Estimates from a network trained on simulations (not calculations)

According to ML-r2SCAN+rVV10, glassy Ti₈Si₃₀Sb₁₀Se₅₂ (at.%) (remark: a learned potential made the glass) has a density of 3.74 g cm⁻³. According to ML-r2SCAN+rVV10 with HSE06 band edges, P42/mnm CoF2(100) on R-3c AlF3(01-12), fit 2 has a VBM of CoF₂ relative to AlF₃ of 3.08 eV.